Surrogate-model predictions

Calculations on the complex formed by a nitrogen interstitial and an iron interstitial in monoclinic hafnium oxide [P21/c, #14] with surrogate HSE06 yield a binding energy (positive if they attract) (Fe_i(+1) + N_i(-1) → Fe_i–N_i(0)) of 0.89 eV.